Estimated by a model fitted to DFT

surrogate r2SCAN+rVV10 gives Fd3̄m bismuth ruthenate (100) on a P2₁/m titanium trisulfide (001) substrate (remark: this method failed a lab check: work of separation) a work of separation of 0.64 J m⁻².
surrogate r2SCAN+rVV10 predicts that P6₃/mmc titanium monoselenide (101̄0) on a Fd3̄m bismuth ruthenate (100) substrate has a work of separation of 0.79 J m⁻².
surrogate r2SCAN+rVV10 gives Pm3̄m LaMg(111) on a Pm3̄m FeNi₃(111) substrate a work of separation of 2.88 J m⁻².
surrogate r2SCAN+rVV10 predicts that Im-3m Li(100) on P6/mmm BaAg5(11-21) has a work of separation of 1.34 J m⁻².
surrogate r2SCAN+rVV10 gives P6/mmm TaB2(0001) on P63mc ZnO(10-10) (remark: this method failed a lab check: work of separation) a work of separation of 3.29 J m⁻².
surrogate r2SCAN+rVV10 gives yttrium(0001) on top of pentatitanium trisilicide (101̄0) (Mn5Si3 type) (remark: this method has passed no lab check, and failed one on pairs that react) a work of separation of 3.05 J m⁻².
surrogate r2SCAN+rVV10 gives Pm3̄m LaPd₃(100) on a P4₂/mnm tin dioxide (110) substrate (remark: this method failed a lab check: work of separation) a work of separation of 2.27 J m⁻².
surrogate r2SCAN+rVV10 predicts that P6₃/mmc rhenium(101̄0) on a R3̄m KNdS₂(101̄4) substrate (remark: this method failed a lab check: work of separation) has a work of separation of 1.66 J m⁻².
surrogate r2SCAN+rVV10 predicts that P6/mmm vanadium diboride (101̄2) on an I4̄2d cadmium tin arsenide (100) substrate (remark: this method failed a lab check: work of separation) has a work of separation of 2 J m⁻².
surrogate r2SCAN+rVV10 predicts that P4/mmm FePt(001) on Fm-3m RbBr(110) (remark: this method failed a lab check: work of separation) has a work of separation of 0.44 J m⁻².
surrogate r2SCAN+rVV10 gives Fd-3m YIr2(100) on I-4 Cu2ZnSnS4(001) (remark: this method failed a lab check: work of separation) a work of separation of 3.01 J m⁻².
surrogate r2SCAN+rVV10 predicts that Fm3̄m sodium chloride (100) on a F4̄3m beryllium selenide (110) substrate has a work of separation of 0.18 J m⁻².
surrogate r2SCAN+rVV10 gives Pnma PdSi(101) on P63/mmc Na3As(0001) (remark: this method failed a lab check: work of separation) a work of separation of 1.02 J m⁻².
surrogate r2SCAN+rVV10 gives Fm3̄m yttrium phosphide (100) on a C2/m Ni₃Sn₄(001) substrate a work of separation of 1.26 J m⁻².
surrogate r2SCAN+rVV10 gives Pm3̄m Pd₃Sn(110) on a Pm3̄m scandium trialuminide (111) substrate a work of separation of 3.42 J m⁻².
surrogate r2SCAN+rVV10 predicts that P4̄2₁c Pd₄Se(100) on a Pm3̄m thorium monotelluride (110) substrate has a work of separation of 3.5 J m⁻².
surrogate r2SCAN+rVV10 gives Im3̄m lithium(110) on a C2/m Ta₂Te₃(201̄) substrate a work of separation of 1.32 J m⁻².
surrogate r2SCAN+rVV10 predicts that I4/mcm Zr₂Ni(211) on a P6₂22 niobium digermanide (101̄0) substrate has a work of separation of 3.71 J m⁻².
surrogate r2SCAN+rVV10 gives Pm3̄m VIr₃(110) on a Pm3̄m ErMg(111) substrate a work of separation of 4.44 J m⁻².
surrogate r2SCAN+rVV10 predicts that I4/mmm Y₂BiO₂(001) on a Pnma yttrium scandate (100) substrate (remark: this method failed a lab check: work of separation) has a work of separation of 1.7 J m⁻².
surrogate r2SCAN+rVV10 predicts that Fm-3m Tl2PtCl6(100) on P43212 Y2Ge2O7(001) has a work of separation of 0.45 J m⁻².
surrogate r2SCAN+rVV10 gives R3̄m cuprous chromite (11̄02) on a C2/c lithium orthotantalate (001) substrate a work of separation of 1.66 J m⁻².
surrogate r2SCAN+rVV10 gives Fm3̄m zirconium dodecaboride (110) on a P4/mmm TaRu(110) substrate a work of separation of 4.71 J m⁻².
surrogate r2SCAN+rVV10 gives P4/nmm tin monoxide (001) on a Cmce Ta₃I₇(001) substrate a work of separation of 0.2 J m⁻².